Estimates for ideal, clean interfaces

{"compound": "cubic TaC(100) grown on half-Heusler YPtSb(110)", "method": "ML-r2SCAN+rVV10", "remark": "this method failed a lab check: work of separation", "work of separation W_sep [J m⁻²]": 1.6}
{"compound": "CdF2(110) with a Cd(0001) overlayer", "method": "ML-r2SCAN+rVV10", "remark": "this method failed a lab check: a work of adhesion's change between two substrates", "work of separation W_sep [J m⁻²]": 0.7}
{"compound": "WO2(100) with a Cr(110) overlayer", "method": "ML-r2SCAN+rVV10", "remark": "this method has passed no lab check, and failed one on pairs that react", "work of separation W_sep [J m⁻²]": 2.9}
{"compound": "Im-3m Nb(110) on P2/c ScNbO4(010)", "method": "ML-r2SCAN+rVV10", "remark": "this method failed a lab check: work of separation", "work of separation W_sep [J m⁻²]": 2.1}
{"compound": "tetragonal V3B2(110) grown on hexagonal LaSeF(10-12)", "method": "ML-r2SCAN+rVV10", "remark": "this method failed a lab check: work of separation", "work of separation W_sep [J m⁻²]": 2.1}
{"compound": "rhombohedral Y2C(10-14) grown on hexagonal Ti(10-11)", "method": "ML-r2SCAN+rVV10", "work of separation W_sep [J m⁻²]": 2.4}
{"compound": "L12 TmIn3(110) grown on orthorhombic perovskite LaCrO3(001)", "method": "ML-r2SCAN+rVV10", "remark": "this method failed a lab check: work of separation", "work of separation W_sep [J m⁻²]": 1.7}
{"compound": "orthorhombic Ag3Sn(021) grown on hexagonal LiPd(10-11)", "method": "ML-r2SCAN+rVV10", "work of separation W_sep [J m⁻²]": 2.1}
{"compound": "trigonal Nd2O2Se(0001) grown on trigonal Mg4Ta2O9(0001)", "method": "ML-r2SCAN+rVV10", "work of separation W_sep [J m⁻²]": 1}
{"compound": "tetragonal CoPt(101) grown on body-centered cubic Li(100)", "method": "ML-r2SCAN+rVV10", "work of separation W_sep [J m⁻²]": 2.6}
{"compound": "cubic HoTl(111) grown on face-centered cubic Al(100)", "method": "ML-r2SCAN+rVV10", "work of separation W_sep [J m⁻²]": 1.9}
{"compound": "orthorhombic TiSi(001) grown on tetragonal CuAl2(211)", "method": "ML-r2SCAN+rVV10", "work of separation W_sep [J m⁻²]": 2.7}
{"compound": "B2 SmRh(110) grown on face-centered cubic Al(111)", "method": "ML-r2SCAN+rVV10", "work of separation W_sep [J m⁻²]": 2.8}
{"compound": "orthorhombic AgCuS(100) grown on rhombohedral InSe(0001)", "method": "ML-r2SCAN+rVV10", "work of separation W_sep [J m⁻²]": 0.2}
{"compound": "hexagonal NiAs(10-11) grown on fcc Cu(110)", "method": "ML-r2SCAN+rVV10", "work of separation W_sep [J m⁻²]": 2.7}
{"compound": "Cmc21 WP2(010) on C2/m ZnV2O6(001)", "method": "ML-r2SCAN+rVV10", "remark": "this method failed a lab check: work of separation", "work of separation W_sep [J m⁻²]": 0.7}
{"compound": "P213 CoSi(100) on P4/nmm PbClF(001)", "method": "ML-r2SCAN+rVV10", "remark": "this method failed a lab check: work of separation", "work of separation W_sep [J m⁻²]": 0.5}
{"compound": "V2C(110) with a Fe(110) overlayer", "method": "ML-r2SCAN+rVV10", "remark": "this method has passed no lab check, and failed one on pairs that react", "work of separation W_sep [J m⁻²]": 4.7}
{"compound": "cubic ZnTe(100) grown on scheelite-type SrZnF4(001)", "method": "ML-r2SCAN+rVV10", "work of separation W_sep [J m⁻²]": 0.3}
{"compound": "Al-terminated Ti2AlN(0001) with a Ce(001) overlayer", "method": "ML-r2SCAN+rVV10", "remark": "this method has passed no lab check, and failed one on pairs that react", "work of separation W_sep [J m⁻²]": 2.4}
{"compound": "monoclinic ZrTe3(001) grown on cubic FeNi3(110)", "method": "ML-r2SCAN+rVV10", "work of separation W_sep [J m⁻²]": 1.8}
{"compound": "hexagonal LiPd(0001) grown on cubic SrF2(111)", "method": "ML-r2SCAN+rVV10", "remark": "this method failed a lab check: work of separation", "work of separation W_sep [J m⁻²]": 0.6}
{"compound": "W2C(101) with a Pb(111) overlayer", "method": "ML-r2SCAN+rVV10", "remark": "this method has passed no lab check, and failed one on pairs that react", "work of separation W_sep [J m⁻²]": 2.2}
{"compound": "face-centered cubic Al(110) grown on γ-Ni(111)", "method": "ML-r2SCAN+rVV10", "work of separation W_sep [J m⁻²]": 3.6}
{"compound": "Pa-3 PdAs2(100) on Fm-3m VN(100)", "method": "ML-r2SCAN+rVV10", "work of separation W_sep [J m⁻²]": 1.7}
{"compound": "tetragonal BaTe2(112) grown on cubic Ge(110)", "method": "ML-r2SCAN+rVV10", "work of separation W_sep [J m⁻²]": 1}
{"compound": "P6/mmm FeSn(0001) on C2/m TaSb2(001)", "method": "ML-r2SCAN+rVV10", "work of separation W_sep [J m⁻²]": 3.2}
{"compound": "sulvanite-type Cu3TaTe4(100) grown on tetragonal Ba2SnO4(001)", "method": "ML-r2SCAN+rVV10", "work of separation W_sep [J m⁻²]": 0.8}
{"compound": "cubic Fe(110) grown on orthorhombic SrSn(010)", "method": "ML-r2SCAN+rVV10", "work of separation W_sep [J m⁻²]": 1.7}
{"compound": "Ni2B(112) with a Cr(110) overlayer", "method": "ML-r2SCAN+rVV10", "remark": "this method has passed no lab check, and failed one on pairs that react", "work of separation W_sep [J m⁻²]": 4.5}
{"compound": "cubic ScS(100) grown on pyrochlore La2Sn2O7(100)", "method": "ML-r2SCAN+rVV10", "remark": "this method failed a lab check: work of separation", "work of separation W_sep [J m⁻²]": 3.1}
{"compound": "cubic TaN(100) grown on hexagonal Ta3AlC2(0001)", "method": "ML-r2SCAN+rVV10", "work of separation W_sep [J m⁻²]": 3.9}